Estimated by a model fitted to DFT

* Sb(0001)/Ag₃PS₄(010) stack: ML-r²SCAN+rVV10 (remark: this method failed a lab check: work of separation) ideal work of separation (W_sep) 0.36 J/m2
* Tb(101̄0)/SrPd₂(100) stack: ML-r²SCAN+rVV10 ideal work of separation (W_sep) 2.9 J/m2
* Pm-3m ScPd3(111) on R-3c CaCO3(10-14): ML-r²SCAN+rVV10 (remark: this method failed a lab check: work of separation) ideal work of separation (W_sep) 0.99 J/m2
* LaTe(100)/NaTmS₂(101̄4) stack: ML-r²SCAN+rVV10 (remark: this method failed a lab check: work of separation) ideal work of separation (W_sep) 0.94 J/m2